At the ML-r2SCAN+rVV10 level, amorphous S77Sn23 oxide (remark: a learned potential made the glass) shows a ρ of 3.51 g/cm^3.